formula & space group & case & theory & result \\
\hline
Fr2ZnO2 & P21/c & - & ML-r²SCAN & mean lattice thermal conductivity with one isotope of each element at 300 K by the Boltzmann equation in r2SCAN 0.63 W/(m K) \\
ZnSc2Se4 & Fd-3m & - & ML-r²SCAN & mean lattice thermal conductivity with one isotope of each element at 300 K by the Boltzmann equation in r2SCAN 6.5 W/(m K) \\
Cs$_{2}$HfLiNaO$_{4}$ & P$\bar{1}$, #2 & temperature: 300 & ML-r²SCAN & mean lattice thermal conductivity with one isotope of each element at 300 K by the Boltzmann equation in r2SCAN 0.84 W/(m K) \\
NaSr4LaS6 & I41/amd & temperature: 300 & ML-r²SCAN & mean lattice thermal conductivity with one isotope of each element at 300 K by the Boltzmann equation in r2SCAN 5.4 W/(m K) \\
Al$_{7}$As$_{29}$Ga$_{21}$Tl & P$\bar{1}$, #2 & at a temperature of 300 K & ML-r²SCAN+rVV10 & isotopically pure lattice thermal conductivity 16.7 W/(m K) \\
Fr2AgScBr6 & Fm-3m & at 300 K & ML-r²SCAN+rVV10 & isotopically pure lattice thermal conductivity 0.52 W/(m K) \\
H$_{20}$PtRb$_{12}$Zn$_{3}$ & P4/mbm, #127 & at a temperature of 300 K & ML-r²SCAN & isotopically pure lattice thermal conductivity 0.67 W/(m K) \\
Be$_{2}$KMn$_{2}$Ni$_{2}$Se$_{7}$ & P2$_{1}$, #4 & - & ML-r²SCAN & mean lattice thermal conductivity with one isotope of each element at 300 K by the Boltzmann equation in r2SCAN 1.35 W/(m K) \\
Ca$_{3}$GaN$_{3}$ & P6$_{3}$/m, #176 & at a temperature of 300 K & ML-r²SCAN & isotopically pure lattice thermal conductivity 7.8 W/(m K) \\
Mn$_{3}$O$_{8}$Zn$_{2}$ & P4$_{3}$32, #212 & - & ML-r²SCAN & mean lattice thermal conductivity with one isotope of each element at 300 K by the Boltzmann equation in r2SCAN 16.0 W/(m K) \\
Ba2SrS3 & P-3m1 & at 300 K & ML-r²SCAN+rVV10 & isotopically pure lattice thermal conductivity 5.1 W/(m K) \\
CaF$_{6}$Ni$_{2}$ & P$\bar{3}$1m, #162 & at a temperature of 300 K & ML-r²SCAN+U & isotopically pure lattice thermal conductivity 7.9 W/(m K) \\
AgCuIn$_{2}$S$_{4}$ & I$\bar{4}$, #82 & at a temperature of 300 K & ML-r²SCAN+rVV10 & isotopically pure lattice thermal conductivity 2.17 W/(m K) \\
CaGd$_{2}$Te$_{4}$ & P2/m, #10 & - & ML-r²SCAN+rVV10 & mean lattice thermal conductivity with one isotope of each element at 300 K by the Boltzmann equation in r2SCAN 3.4 W/(m K) \\
BeO$_{9}$Si$_{4}$ & P321, #150 & - & ML-r²SCAN & mean lattice thermal conductivity with one isotope of each element at 300 K by the Boltzmann equation in r2SCAN 7.2 W/(m K) \\
CaO$_{5}$Sr$_{4}$ & Pmna, #53 & at a temperature of 300 K & ML-r²SCAN+U & isotopically pure lattice thermal conductivity 6.5 W/(m K) \\
GdIn3O6 & Ia-3 & - & ML-r²SCAN & mean lattice thermal conductivity with one isotope of each element at 300 K by the Boltzmann equation in r2SCAN 10.0 W/(m K) \\
yttrium molybdate & C2/c, #15 & at a temperature of 300 K & ML-r²SCAN+U & isotopically pure lattice thermal conductivity 1.50 W/(m K) \\
AgPaS$_{4}$Sr & Imma, #74 & at a temperature of 300 K & ML-r²SCAN+rVV10 & isotopically pure lattice thermal conductivity 1.29 W/(m K) \\
FITe$_{2}$ & C2/m, #12 & - & ML-r²SCAN+rVV10 & mean lattice thermal conductivity with one isotope of each element at 300 K by the Boltzmann equation in r2SCAN 1.36 W/(m K) \\
S$_{8}$Sn$_{2}$Zr$_{3}$ & C2/m, #12 & at a temperature of 300 K & ML-r²SCAN & isotopically pure lattice thermal conductivity 1.30 W/(m K) \\
BiNaO$_{4}$Si & Pnma, #62 & at a temperature of 300 K & ML-r²SCAN & isotopically pure lattice thermal conductivity 2.51 W/(m K) \\
LaO$_{6}$Sr$_{2}$Ta & P1, #1 & at a temperature of 300 K & ML-r²SCAN & isotopically pure lattice thermal conductivity 2.01 W/(m K) \\
GePdS$_{3}$ & Pnnm, #58 & temperature: 300 & ML-r²SCAN+rVV10 & mean lattice thermal conductivity with one isotope of each element at 300 K by the Boltzmann equation in r2SCAN 14.4 W/(m K) \\
Ar$_{3}$BaS$_{5}$Se$_{6}$Sr$_{4}$ & P31m, #157 & at a temperature of 300 K & ML-r²SCAN+rVV10 & isotopically pure lattice thermal conductivity 1.11 W/(m K) \\
CsKLi$_{2}$Se$_{2}$ & Pnma, #62 & at a temperature of 300 K & ML-r²SCAN & isotopically pure lattice thermal conductivity 1.02 W/(m K) \\
ScS2O6 & P-1 & at 300 K & ML-r²SCAN+U & isotopically pure lattice thermal conductivity 2.14 W/(m K) \\
Al$_{3}$As$_{3}$Si$_{4}$Te$_{9}$Zn$_{3}$ & R3m, #160 & - & ML-r²SCAN+rVV10 & mean lattice thermal conductivity with one isotope of each element at 300 K by the Boltzmann equation in r2SCAN 7.7 W/(m K) \\
BaH$_{6}$Mg$_{2}$ & P4/mmm, #123 & at a temperature of 300 K & ML-r²SCAN & isotopically pure lattice thermal conductivity 7.9 W/(m K) \\
F$_{5}$FeMg & P2$_{1}$/c, #14 & at a temperature of 300 K & ML-r²SCAN+U & isotopically pure lattice thermal conductivity 3.4 W/(m K) \\
As$_{2}$Ba$_{3}$O$_{12}$SrY$_{2}$ & Cm, #8 & - & ML-r²SCAN & mean lattice thermal conductivity with one isotope of each element at 300 K by the Boltzmann equation in r2SCAN 2.02 W/(m K) \\
CuZn2AlSe2S2 & Cm & - & ML-r²SCAN+rVV10 & mean lattice thermal conductivity with one isotope of each element at 300 K by the Boltzmann equation in r2SCAN 7.3 W/(m K) \\